cubic ScThRhIn (F4̄3m) by ML-r2SCAN meta-GGA -> stiffness matrix element C12 89 GPa
tetragonal C₁₇H₁₇NO₅ (I4̄) by ML-r2SCAN+rVV10 -> average volume per atom 8.97 Å³ per atom
tetragonal Lu₄Au₂O (I4/mmm) by ML-r2SCAN meta-GGA -> v_t 1.78 km s⁻¹
tetragonal Ta₃W₂ (I4/mmm) by ML-r2SCAN+rVV10 -> minimum plasma frequency 5.85 eV